HgxZn1−xSe (x = 0.6875)/Al0.25Ga0.75As0.8125P0.1875 heterojunction, pseudomorphic on GaAs(110) by ML-HSE06 with spin–orbit coupling (remark: this method failed a lab check) -> VBM of Hg0.6875Zn0.3125Se relative to Al0.25Ga0.75As0.8125P0.1875 0.1 eV
AgCd2GaS4 in I-42m, (101) surface by ML-r²SCAN+rVV10 -> surface formation energy 0.6 J m⁻²
BiHgGa2CaO7 in P1 by ML-r²SCAN0 -> electronic part of the relative permittivity (εel) 4.7
VSr3Te3S10 in P21/m by ML-r²SCAN -> formation enthalpy -1.0 eV atom⁻¹
glassy (Al2O3)0.326(SiO2)0.485(B2O3)0.189 by ML-r²SCAN with HSE06's shift (remark: a learned potential made the glass; this method failed a lab check) -> predicted Tauc bandgap Eg 6.7 eV
Pt4NiFeY2 in Amm2 by ML-r²SCAN -> incompressibility 154 GPa
monolayer ZrS3 on ZrSiSe by ML-r²SCAN+rVV10 -> unrelaxed interfacial cleavage energy 0.3 J m⁻²
CdMg2S3 in Fdd2, (010) facet, from the bulk band edges by ML-r²SCAN -> ionization potential 6.7 eV